Approximate values from a learned model for possibly hypothetical materials (not simulated directly)

ML-r2SCAN+rVV10 with HSE06 band edges run on cobalt disulfide (100) contact to tantalum(V) nitride (023) (remark: this method failed a lab check) finished: electron barrier = 0.6 eV
ML-r2SCAN+rVV10 with HSE06 band edges run on arsenic(0001) contact to yttrium scandate (100) (remark: this method failed a lab check) finished: electron barrier = 3.3 eV
ML-r2SCAN+rVV10 with HSE06 band edges run on nickel monoboride (111) contact to silver thiophosphate (110) (remark: this method failed a lab check) finished: electron barrier = 1.3 eV
ML-r2SCAN+rVV10 with HSE06 band edges run on PtIn2(111) contact to nickel oxide (100) (remark: this method failed a lab check) finished: electron barrier = 2.5 eV
ML-r2SCAN+rVV10 with HSE06 band edges run on gallium(100) contact to tin dioxide (101), fit 4 (remark: this method failed a lab check) finished: electron barrier = -0.2 eV
ML-r2SCAN+rVV10 with HSE06 band edges run on I4/mmm SrGa4(101) on F-43m BeS(110) (remark: this method failed a lab check) finished: electron barrier = 1.2 eV
ML-r2SCAN+rVV10 with HSE06 band edges run on Pnma Co2Si(001) on P3121 GeO2(10-11) (remark: this method failed a lab check) finished: electron barrier = 1.0 eV
ML-r2SCAN+rVV10 with HSE06 band edges run on ytterbium disilicide (11-20) contact to t-HfO2(001) (remark: this method failed a lab check) finished: electron barrier = 1.6 eV